ML-r2SCAN+rVV10 predicts that bilayer CaScTi2Se6 (remark: this method failed a lab check) has a work of adhesion (Wad) of 0.315 J/m^2.

ML-r2SCAN+rVV10 predicts that a neutral cesium vacancy (VCs) in Cs3Ir4P4 (I4/mmm) (Cs-rich) has a defect formation enthalpy ΔHf of 1.33 eV.